- Cl6 Hg2 K1 Na1 (space group R-3, no. 148): ML-HSE06 hybrid DFT estimated least direct gap 4.07 eV
- RaAl2Te4 (space group I422): ML-HSE06 hybrid DFT estimated least direct gap 2.66 eV
- Ga4MgP14 (space group P2/c): ML-LAK estimated least direct gap 1.23 eV
- Cu1 La2 O6 Sn1 (space group P-1, no. 2): ML-HSE06 hybrid DFT estimated least direct gap 3.47 eV
- Br4 I3 Re3 S1 (space group P3m1, no. 156): ML-HSE06 hybrid DFT estimated least direct gap 1.97 eV
- As1 Be1 Cs1 O4 (space group I-4, no. 82): ML-r2SCANh estimated least direct gap 6.31 eV
- As1 Cd2 Ge2 P3 (space group C2, no. 5): ML-HSE06 hybrid DFT estimated least direct gap 1.36 eV
- Ca2 Ga1 Mn1 S8 Tl2 (space group C2/m, no. 12): ML-HSE06 hybrid DFT estimated least direct gap 1.00 eV
- Mg6 Mn1 Se8 (space group Fm-3m, no. 225): ML-r2SCAN+rVV10 estimated least direct gap 0.54 eV
- RbCaMnO4 (space group Cmcm): ML-r2SCAN+U estimated least direct gap 2.15 eV
- Ba1 In4 Se7 (space group Pbcn, no. 60): ML-r2SCAN+rVV10 estimated least direct gap 1.72 eV
- Be11 Na2 S12 (space group P-4m2, no. 115): ML-r2SCAN meta-GGA estimated least direct gap 3.19 eV
- Hf1 Mg1 N2 (space group P3m1, no. 156): ML-GW (G0W0 from r2SCAN) estimated least direct gap 4.33 eV
- Mg3 S4 V1 (space group P6_3/mmc, no. 194): ML-r2SCAN+rVV10 estimated least direct gap 1.98 eV
- Nb2 O9 Ra3 Zn1 (space group P-3m1, no. 164): ML-r2SCAN meta-GGA estimated least direct gap 3.45 eV
- C6H10ErN3O11P2 (space group C2/c, no. 15): ML-HSE06 hybrid DFT (remark: 4f levels left out) estimated least direct gap 5.25 eV
- In2 O9 Rh4 (space group P-3c1, no. 165): ML-PBE0 estimated least direct gap 2.95 eV
- Al4 Ba4 Ca1 N8 Sr1 (space group P-1, no. 2): ML-r2SCAN meta-GGA estimated least direct gap 2.16 eV
- Fe2OS (space group I-42d): ML-HSE06 hybrid DFT estimated least direct gap 2.22 eV
- Al2 C17 Re2 Si18 (space group P-3m1, no. 164): ML-r2SCAN meta-GGA estimated least direct gap 1.13 eV
- Mg6 S1 Te5 (space group C2/m, no. 12): ML-r2SCAN+rVV10 estimated least direct gap 1.75 eV
- K4 Mn1 Mo4 O15 (space group P-3, no. 147): ML-HSE06 hybrid DFT estimated least direct gap 4.04 eV
- Ba14Be3V7Ga7TeS37 (space group Cmc21): ML-r2SCAN+rVV10 estimated least direct gap 0.57 eV
- As3 Sb1 Sn2 Zn2 (space group C2, no. 5): ML-HSE06 hybrid DFT estimated least direct gap 0.51 eV
- Ru1 Sb2 Zr2 (space group R3m, no. 160): ML-HSE06 hybrid DFT estimated least direct gap 1.53 eV
- Cd3 K6 P6 Sb2 Zn1 (space group Pnma, no. 62): ML-HSE06 hybrid DFT estimated least direct gap 1.43 eV
- Cd2 Cl2 S1 (space group Ibam, no. 72): ML-HSE06 hybrid DFT estimated least direct gap 3.40 eV
- O7 Si3 Sr1 (space group Cmcm, no. 63): ML-r2SCAN meta-GGA estimated least direct gap 5.48 eV
- Fe2 O13 Pb2 Sr8 (space group C2/c, no. 15): ML-HSE06 hybrid DFT estimated least direct gap 3.46 eV
- C12H21NCo (space group P2_1, no. 4): ML-r2SCAN+rVV10 estimated least direct gap 1.54 eV
- Nd2 Se4 Sr1 (space group Cmcm, no. 63): ML-HSE06 hybrid DFT (remark: 4f levels left out) estimated least direct gap 1.92 eV
- In1 N3 Zn3 (space group P6_3/m, no. 176): ML-r2SCAN meta-GGA estimated least direct gap 0.33 eV